Surrogate-model predictions

ML-predicted HSE06 gives an oxygen–arsenic defect pair (O_N–As_Si) in β-Si₃N₄ [P6₃/m] (remark: shallow levels aren't counted) a transition level above valence band (+2/0) of 1.63 eV.
ML-predicted HSE06 gives a scandium–potassium defect pair (Sc_Sn–K_Sn) in α-SnO a binding energy (positive if they attract) (K_Sn(-1) + Sc_Sn(+1) → K_Sn–Sc_Sn(0)) of 0.39 eV.
estimated r2SCAN gives diffusion of the Sn_C-Vac_C complex in 3C-SiC (-1 charge state) a migration barrier of 5.71 eV.
ML-estimated HSE06 predicts that migration of the silicon interstitial in monoclinic ZrO₂ (+2 charge state) has a migration barrier of 2.59 eV.
ML-predicted HSE06 predicts that a rhenium–niobium defect pair (Re_Hf–Nb_Hf) in monoclinic HfO₂ has a binding energy (positive if they attract) (Nb_Hf(+1) + Re_Hf(+3) → Nb_Hf–Re_Hf(+4)) of -0.46 eV.
estimated HSE06 predicts that a silicon–nickel defect pair (Siᵢ–Niᵢ) in Si has a binding energy (positive if they attract) (Fermi level at mid-gap) of 0.61 eV.
estimated HSE06 predicts that a vacancy–silver defect pair (Vac_O–Ag_Zn) in ZnO (remark: shallow levels aren't counted) has a transition level below conduction band (+1/-1) of 0.52 eV.
surrogate HSE06 predicts that migration of the arsenic interstitial in rutile SnO₂ (+1 charge state) has a migration barrier of 0.8 eV.
ML-estimated HSE06 predicts that a molybdenum–manganese defect pair (Mo_In–Mn_In) in c-In₂O₃ has a binding energy (positive if they attract) (Mn_In(0) + Mo_In(+1) → Mn_In–Mo_In(+1)) of 0.15 eV.
estimated HSE06 gives a rhenium–germanium defect pair (Re_Zr–Ge_Zr) in ZrHfO₄ [Pc] (ordered alloy structure) a binding energy (positive if they attract) (Ge_Zr(0) + Re_Zr(0) → Ge_Zr–Re_Zr(0)) of 0.08 eV.
estimated HSE06 predicts that a titanium–hafnium defect pair (Ti_Ga–Hf_Ga) in GaN has a binding energy (positive if they attract) (between neutral defects) of 0.18 eV.
ML-HSE06 predicts that a nickel–tungsten defect pair (Niᵢ–W_Al) in AlN (remark: shallow levels aren't counted) has a transition level above valence band (0/-1) of 4.7 eV.
ML-estimated HSE06 predicts that a molybdenum–lanthanum defect pair (Mo_Cu–La_Cu) in cuprite Cu₂O (remark: shallow levels aren't counted) has a transition level above valence band (+2/+1) of 1.03 eV.
surrogate HSE06 gives a molybdenum–lanthanum defect pair (Mo_Al–La_Al) in corundum (Al₂O₃) (remark: shallow levels aren't counted) a transition level above valence band (+3/+2) of 1.72 eV.
ML-predicted HSE06 predicts that a cobalt–carbon defect pair (Coᵢ–C_Ga) in beta-Ga₂O₃ has a binding energy (positive if they attract) (C_Ga(+1) + Co_i(+2) → C_Ga–Co_i(+3)) of 0.18 eV.
ML-estimated HSE06 predicts that a rhenium–iron defect pair (Re_Si–Fe_Si) in alpha-quartz SiO₂ [P3₂21] has a binding energy (positive if they attract) (Fe_Si(-1) + Re_Si(+1) → Fe_Si–Re_Si(0)) of 1.26 eV.
surrogate HSE06 predicts that a potassium–aluminum defect pair (Kᵢ–Al_La) in hexagonal La₂O₃ (remark: shallow levels aren't counted) has a transition level above valence band (+1/0) of 4.8 eV.
surrogate r2SCAN predicts that migration of the iron interstitial in rutile TiO₂ (+3 charge state) has a migration barrier of 1.3 eV.
ML-estimated HSE06 predicts that a scandium–oxygen defect pair (Sc_B–O_N) in h-BN (remark: shallow levels aren't counted) has a transition level above valence band (0/-1) of 5 eV.
ML-predicted HSE06 gives migration of the zirconium interstitial in CdTe (+1 charge state) a migration barrier of 1.35 eV.
estimated HSE06 gives Ag on Sr's site next to Si on Sr's site in tetragonal SrTiO3 [I4/mcm] (remark: shallow levels aren't counted) a transition level below conduction band (+3/+2) of 2.91 eV.
ML-predicted HSE06 predicts that an iron–boron defect pair (Fe_Mg–B_Mg) in MgO has a binding energy (positive if they attract) (between neutral defects) of 1.05 eV.
ML-HSE06 gives a chlorine–manganese defect pair (Clᵢ–Mn_W) in 2H-WSe₂ a binding energy (positive if they attract) (Mn_W(0) + Cl_i(+1) → Mn_W–Cl_i(+1)) of 0.5 eV.
estimated HSE06 predicts that a carbon–oxygen defect pair (Cᵢ–O_S) in 2H-MoS₂ has a binding energy (positive if they attract) (between neutral defects) of 0.81 eV.